README: all listed values are machine-learned estimates of what the stated method would give and should not be cited as calculations or measurements. Some random noise has been added.

For Bi on Ga's site next to interstitial Mn in wurtzite GaN (P63mc), ML-predicted hybrid DFT (HSE06) gives the binding energy (positive if they attract) (between neutral defects) as 0.84 eV.
Method: ML-predicted hybrid DFT (HSE06); property: binding energy (positive if they attract) (between neutral defects); structure: scandium at an interstitial site complexed with a niobium-for-germanium substitution in zinc-blende Si0.5Ge0.5 (F-43m, ordered alloy); value: about 1.8 eV.
What does ML-predicted DFT (r2SCAN) give for the interfacial segregation energy (energy at the preferred interface site, taking the semiconductor interior as zero) of a single tantalum interstitial at the junction of Ta (bcc) and Si(100) (remark: an idealized interface)? -2.4 eV.
As for a complex of substitutional Re and an interstitial S atom in elemental silicon, the pair binding energy (neutral pair from neutral constituents, > 0 is attractive) with ML-predicted hybrid DFT (HSE06) comes out at 0.71 eV.
For the dopant-decorated vacancy AlV in diamond cubic Si (Fd-3m) with an extra silver atom between lattice sites attached (remark: all defects neutral), the ML-predicted hybrid DFT (HSE06) incremental interstitial binding energy is 3.63 eV.
For Cl_i–Zn_i in α-quartz germania, the pair binding energy (isolated defects minus complex) for neutral pair from neutral constituents at the ML-predicted hybrid DFT (HSE06) level of theory is 4.63 eV.
With exchange and correlation described by ML-predicted DFT (r2SCAN), the minimum segregation energy (interface minus semiconductor interior, at the most favourable site) for an interstitial sodium atom placed at the RhSi (FeSi type)-on-Ge(110) interface (remark: an idealized interface) is -1.13 eV.
For an overlayer of Rh(001) on O-terminated PdCoO2(0001) (delafossite type) with an amount of hydrogen equivalent to 3/4 ML at the buried interface (remark: this method has passed no lab check, and failed one on pairs that react), the ML-predicted r2SCAN+rVV10 separation energy per unit area (after relaxation, impurity kept on the side that minimizes the energy) is about 1.78 J m⁻².
If you need the interface segregation energy (lowest-energy interface site minus semiconductor bulk site) for one aluminum atom in an interstitial position at the interface between CoSi2 and SiGe(110) (remark: an idealized interface), ML-predicted DFT (r2SCAN) gives -2.22 eV.
The value we adopt for the ML-predicted r2SCAN+rVV10 separation energy per unit area (after relaxation, impurity kept on the side that minimizes the energy) of Ru(0001) on O-terminated PdCoO2(0001) (delafossite type) with an amount of aluminum equivalent to 0.43 ML between them (remark: this method has passed no lab check, and failed one on pairs that react) is 3.7 J m⁻².
Our ML-predicted DFT (r2SCAN) estimate of the relaxed work of separation (impurity left on the energetically preferred surface) for an overlayer of Cu(111) on TeO2(101) (paratellurite type) with 3.5 oxygen atoms per square nanometre at the buried interface (remark: not checked against measurements) is 0.53 J m⁻².
Entry for a film of Cu(001) on VSi-terminated V3Si(001) (A15 type) with 1.4e15 atoms/cm² of oxygen at the interface (remark: this method has passed no lab check, and failed one on pairs that react): ML-predicted r2SCAN+rVV10 relaxed separation energy per unit area = 1.3 J m⁻².
